Compound, Symmetry, Theory, Estimated band gap [eV]
Bi2MgO4, P42/mbc, ML-r²SCAN+rVV10, 2.83